Neural-network predictions for known or invented materials (not calculations).

- BaO(100) (Fm-3m) on SnS2(0001) (P-3m1): ML-r2SCAN+rVV10 with HSE06 band edges valence band lineup (film measured from the substrate) 1.3 eV
- HfZrO4(10-2) (P21) [ferroelectric hafnia (210)] on Cu2ZnSiS4(010) (Pmn21): ML-r2SCAN+rVV10 with HSE06 band edges valence band lineup (film measured from the substrate) -2.3 eV
- TlCl(110) (Pm-3m) on PbS(110) (Fm-3m): ML-r2SCAN+rVV10 with HSE06 band edges valence band lineup (film measured from the substrate) -1.5 eV
- GaN(0001)A (P63mc) on HfO2(101) (P42/nmc): ML-r2SCAN+rVV10 with HSE06 band edges valence band lineup (film measured from the substrate) 1.5 eV
- F-43m ZnTe(110) on P63/mmc WS2(0001): ML-r2SCAN+rVV10 with HSE06 band edges valence band lineup (film measured from the substrate) 0.0 eV
- Nb2O5(001) (C2/c) on CaSnO3(0001) (R-3): ML-r2SCAN+rVV10 with HSE06 band edges valence band lineup (film measured from the substrate) -1.6 eV
- Pnma GeS(100) on F-43m ZnSe(110): ML-r2SCAN+rVV10 with HSE06 band edges valence band lineup (film measured from the substrate) 1.0 eV
- RuSe2(100) (Pa-3) on NbO2(100) (I41/a): ML-r2SCAN+rVV10 with HSE06 band edges valence band lineup (film measured from the substrate) -0.4 eV
- GeO2(101) (P42/mnm) on CaO2(001) (I4/mmm): ML-r2SCAN+rVV10 with HSE06 band edges valence band lineup (film measured from the substrate) -2.1 eV
- Pnma LaScO3(001) on F-43m BAs(110): ML-r2SCAN+rVV10 with HSE06 band edges valence band lineup (film measured from the substrate) -3.9 eV
- Cu2HgSiSe4(010) (Pmn21) on Si(100) (Fd-3m), coincidence cell 4: ML-r2SCAN+rVV10 with HSE06 band edges valence band lineup (film measured from the substrate) -0.3 eV
- P63mc CdBr2(0001) [4H polytype] on Fm-3m K2Pt(111): ML-r2SCAN+rVV10 with HSE06 band edges valence band lineup (film measured from the substrate) -3.8 eV
- YTaO4(001) (P2/c) on KPrO2(10-14) (R-3m): ML-r2SCAN+rVV10 with HSE06 band edges (remark: 4f levels left out) valence band lineup (film measured from the substrate) -1.3 eV
- GaAs(110) (F-43m) on Ba3V2O8(01-12) (R-3m), coincidence cell 2: ML-r2SCAN+rVV10 with HSE06 band edges valence band lineup (film measured from the substrate) 3.7 eV
- Pna21 ZnSiN2(010) on R-3m RbDyO2(10-11): ML-r2SCAN+rVV10 with HSE06 band edges (remark: 4f levels left out) valence band lineup (film measured from the substrate) 0.5 eV
- In6WO12(11-20) (R-3) on LaAlO3(0001) (R-3c): ML-r2SCAN+rVV10 with HSE06 band edges valence band lineup (film measured from the substrate) 0.0 eV
- Pnma GaO2H(100) on F-43m InAs(110): ML-r2SCAN+rVV10 with HSE06 band edges valence band lineup (film measured from the substrate) -3.6 eV
- Fm-3m NaCl(100) on P-4m2 CdZnTe2(100) [zincblende (110)]: ML-r2SCAN+rVV10 with HSE06 band edges valence band lineup (film measured from the substrate) -2.8 eV
- Ba4Sb2O(001) (I4/mmm) on CdSe(11-20) (P63mc): ML-r2SCAN+rVV10 with HSE06 band edges valence band lineup (film measured from the substrate) 1.2 eV
- BiI3(01-12) (R-3) on InSb(110) (F-43m): ML-r2SCAN+rVV10 with HSE06 band edges valence band lineup (film measured from the substrate) -1.8 eV
- NaF(100) (Fm-3m) on CuInSe2(101) (I-42d), coincidence cell 3: ML-r2SCAN+rVV10 with HSE06 band edges valence band lineup (film measured from the substrate) -3.8 eV
- Fm-3m Li2S(110) on Pm-3m SrTiO3(110): ML-r2SCAN+rVV10 with HSE06 band edges valence band lineup (film measured from the substrate) 1.4 eV
- Rb3AuO(100) (Pm-3m) on NaCl(110) (Fm-3m): ML-r2SCAN+rVV10 with HSE06 band edges valence band lineup (film measured from the substrate) 3.7 eV
- InN(11-20) (P63mc) on ZnO(11-20) (P63mc): ML-r2SCAN+rVV10 with HSE06 band edges valence band lineup (film measured from the substrate) 0.9 eV